Machine-learning estimates, not calculations

According to ML-predicted r2SCAN+rVV10, the Th(111)/V<sub>8</sub>N(100) interface has a work of separation of 3.5 J/m^2.
According to ML-predicted r2SCAN+rVV10, Pnma NiSi(001) on R-3m BaTiF6(10-10) (remark: this method failed a lab check: work of separation) has a work of separation of 0.4 J/m^2.
At the ML-predicted r2SCAN+rVV10 level, the NiSb(0001)/HoRh(100) interface shows a work of separation of 3.8 J/m^2.
According to ML-predicted r2SCAN+rVV10, the CaS(100)/NaLuS<sub>2</sub>(10-14) interface has a work of separation of 1.2 J/m^2.
At the ML-predicted r2SCAN+rVV10 level, the HoHg(110)/cubic ZnS(100) interface (remark: this method failed a lab check: work of separation) shows a work of separation of 2 J/m^2.
At the ML-predicted r2SCAN+rVV10 level, P6/mmm TaB2(10-12) on P42/mnm NiF2(110) (remark: this method failed a lab check: work of separation) shows a work of separation of 1.7 J/m^2.
At the ML-predicted r2SCAN+rVV10 level, the cubic LaAlO<sub>3</sub>(110)/SiC<sub>2</sub>N<sub>4</sub>(110) interface shows a work of separation of 1.2 J/m^2.
According to ML-predicted r2SCAN+rVV10, Al3Sc(111) on Nb-ended Nb2AlC(0001) (211 MAX structure) (remark: this method has passed no lab check, and failed one on pairs that react) has a work of separation of 3.9 J/m^2.
At the ML-predicted r2SCAN+rVV10 level, Fd-3m SrPd2(111) on P63/mmc Cd(0001) shows a work of separation of 1.7 J/m^2.
According to ML-predicted r2SCAN+rVV10, the CsF(100)/BaO<sub>2</sub>(110) interface has a work of separation of 0.6 J/m^2.
At the ML-predicted r2SCAN+rVV10 level, the tetragonal YSi<sub>2</sub>(001)/TiAl(001) interface shows a work of separation of 5 J/m^2.
According to ML-predicted r2SCAN+rVV10, the tetragonal ZrO<sub>2</sub>(001)/Ba<sub>2</sub>OTe(001) interface has a work of separation of 0.6 J/m^2.
At the ML-predicted r2SCAN+rVV10 level, the Ni(111)/AlB2-type YSi<sub>2</sub>(10-10) interface shows a work of separation of 3.5 J/m^2.
According to ML-predicted r2SCAN+rVV10, the SrAg<sub>5</sub>(0001)/Bi<sub>3</sub>Se<sub>4</sub>(0001) interface has a work of separation of 1.1 J/m^2.
At the ML-predicted r2SCAN+rVV10 level, P21/c SrNb2O6(010) on F-43m ZnS(110) shows a work of separation of 0.6 J/m^2.
According to ML-predicted r2SCAN+rVV10, Pm-3n V3Si(111) on R-3m Bi2Te2S(0001) (remark: this method failed a lab check: work of separation) has a work of separation of 2.3 J/m^2.